# Output of a DFT surrogate for known or invented materials (not first-principles results)

ML-DFT-HSE06 run on C10H15LiO2S(001) surface in No. 2, from the bulk band edges finished: ionization energy = 5.42 eV
ML-r2SCAN+rVV10 run on Li5PbGa3F18 in No. 167 finished: estimated band gap = 3.90 eV
ML-r2SCAN with HSE06's shift run on amorphous Ge66Si34 oxynitride with 17% N (remark: a learned potential made the glass; this method failed a lab check) finished: estimated Tauc gap = 4.33 eV
ML-r2SCAN+rVV10 run on SrPt3Zn2(40-41) surface in No. 191 finished: work function = 3.96 eV
ML-DFT-r2SCAN run on amorphous Si52Y25Al23 oxide (remark: a learned potential made the glass) finished: estimated gap with tail states = 4.65 eV
ML-r2SCAN+rVV10 with HSE06 band edges run on Pnma MgB4(001) on P63/mmc MoSe2(0001) finished: valence offset (film less substrate) = 1.01 eV
ML-r2SCAN+rVV10 run on BaHoGa2H2F13 in Pnma (remark: 4f levels left out) finished: estimated band gap = 7.36 eV
ML-DFT-r2SCAN run on YCu2Al in R-3m finished: shear modulus = 41.8 GPa